Estimated by a model fitted to DFT

Q: What does surrogate r2SCAN+rVV10 give for the RuAl(110)–Ta2Si(112) (CuAl2 type) interface (remark: this method has passed no lab check, and failed one on pairs that react)?
A: The work of separation W_sep is 4.23 J m⁻².

Task: estimate the surrogate r2SCAN+rVV10 result for Zr(0001)/AlF3(10-11) (remark: this method failed a lab check: work of separation).
Answer: work of separation W_sep 1.81 J m⁻²

Task: estimate the surrogate r2SCAN+rVV10 result for Fm-3m Yb(111) on C2/m TaSb2(10-1).
Answer: work of separation W_sep 2.05 J m⁻²

Q: What does surrogate r2SCAN+rVV10 give for Tm(0001)/Mo2C(101)?
A: The work of separation W_sep is 4.09 J m⁻².

Q: What does surrogate r2SCAN+rVV10 give for PbS(111)/MgPdF6(0001)?
A: The work of separation W_sep is 1.26 J m⁻².

Task: estimate the surrogate r2SCAN+rVV10 result for Fm-3m Na2S(110) on P21/m HfSe3(001).
Answer: work of separation W_sep 0.33 J m⁻²

Q: What does surrogate r2SCAN+rVV10 give for P63/mmc Zr(0001) on Cmce Ga(111)?
A: The work of separation W_sep is 3.11 J m⁻².

Task: estimate the surrogate r2SCAN+rVV10 result for GaSe(0001) (P63/mmc)/RbLaS2(0001).
Answer: work of separation W_sep 0.14 J m⁻²

Q: What does surrogate r2SCAN+rVV10 give for TiH2(112)/Hf3AlN(021)?
A: The work of separation W_sep is 2.47 J m⁻².

Task: estimate the surrogate r2SCAN+rVV10 result for Fm-3m Ag(110) on P42/mnm CrO2(101).
Answer: work of separation W_sep 1.57 J m⁻²

Q: What does surrogate r2SCAN+rVV10 give for FeNi(001)/Cr3Si(110)?
A: The work of separation W_sep is 6.09 J m⁻².

Task: estimate the surrogate r2SCAN+rVV10 result for I4/mcm Hf2Ge(101) on Im-3m Fe(110).
Answer: work of separation W_sep 3.41 J m⁻²

Task: estimate the surrogate r2SCAN+rVV10 result for Fm-3m LaSe(100) on P-4m2 InGaSb2(112) [zincblende (110)] (remark: this method failed a lab check: work of separation).
Answer: work of separation W_sep 1.02 J m⁻²

Q: What does surrogate r2SCAN+rVV10 give for InSe(0001) (P63/mmc)/TlInTe2(211)?
A: The work of separation W_sep is 0.24 J m⁻².

Q: What does surrogate r2SCAN+rVV10 give for Ru(0001)/AgCd2GaS4(100) (remark: this method failed a lab check: work of separation)?
A: The work of separation W_sep is 2.07 J m⁻².

Task: estimate the surrogate r2SCAN+rVV10 result for LaSn3(111)/LaYO3(110) (remark: this method failed a lab check: work of separation).
Answer: work of separation W_sep 0.95 J m⁻²